formula  space group  system  functional  remark  result
iron silicide FeSi2  Cmce  Sb_Si, in the growth that favours it most  ML-r2SCAN with HSE06 band edges  further charges may be stable  formation energy with Fermi level in mid gap 2.2 eV
Hf2Ni2AgRu2Au  I-4m2  -  ML-r2SCAN meta-GGA  -  estimated band gap 0.0 eV